Machine-learning estimates for real and hypothetical materials (not first-principles results):

amorphous SiO2/HfO2 with a mixed-oxide dipole layer (50% B, 50% Ho) by ML-r2SCAN (remark: a learned potential made the glass; this method failed a lab check; the HfO2 is largely crystalline) => threshold shift -0.237 V
Ba2ZnPoO6 (#225), (210) surface by ML-r2SCAN => surface energy 0.98 J/m²
Ho2O2Se (#187) by ML-GW (G₀W₀@HSE06) (remark: 4f levels left out) => predicted band gap 3.83 eV
MgS0.3125Se0.6875/Al0.6875Ga0.3125Sb on InP(001) by ML-HSE06 + spin-orbit coupling (remark: this method failed a lab check) => hole barrier from the first layer into the second -2.49 eV
GaAgTeO (#14) by ML-r2SCAN => energy of formation -0.85 eV per atom
Sr3La2UN6 (#12) by ML-r2SCAN+rVV10 => shear modulus 62 GPa
Sr3Ga3N5 (#2) by ML-r2SCAN => mean lattice thermal conductivity with one isotope of each element at 300 K by the Boltzmann equation in r2SCAN 3.6 W/(m K)
Na3Pb2NpS6 (#12) by ML-r2SCAN => hole mass 1.66 m_e